Predictions of a model fitted to DFT for materials that may not exist (not simulated directly).

With ML-r²SCAN+rVV10, we obtain for the cesium iron selenide CsFeSe2 [C2/c] (temp. 300 K) a lattice thermal conductivity in 100 nm grains of 1.11 W/(m K).
With ML-r2SCAN meta-GGA, we obtain for the potassium aluminum silicide KAlSi [P63/mmc] (temp. 300 K) a lattice thermal conductivity in 100 nm grains of 5.8 W/(m K).